Estimates, from a fitted model

ML-estimated characteristic Debye temperature [K]:
Ru0.8Pt0.2 = 458
Ca0.2Cu4.8Tl2O6 = 230
ZnO4 = 379
V7.2RhW0.8 = 393
Ba0.5Eu0.5Pb3 = 128
Sn2K (P-3m1) = 177
Sr3V2Ge3O12 (Ia-3d) = 481
Nd4K2S7 = 255